Estimates, from a fitted model

Each compound, then its ML-estimated hardness [GPa]
Sb$_2$S, 1.14
LiCuAsSe$_3$ (P2$_1$/c), 1.45
Ta$_{0.18}$Nb$_{0.82}$Si, 12.8
Mg$_4$Ga$_4$SiB$_2$Pd$_{10}$, 6.9
Rb$_2$Ni$_{15}$Pd$_3$Au$_3$, 3.69
SmHfSi (P4/nmm), 4.98
Tb$_4$YV$_3$P$_2$O$_{20}$, 7.2
VB$_2$O$_5$, 11.4